Surrogate-model predictions

Compound & Functional & Work of interfacial separation [J/m^2] \\
\hline
Fm-3m TaN(100) on P4/mmm CoPt(101) & ML-estimated r2SCAN+rVV10 & 3.3 \\
potassium hydride (100)/AlInAs$_{2}$ (100) [zincblende (110)] interface & ML-estimated r2SCAN+rVV10 & 0.5 \\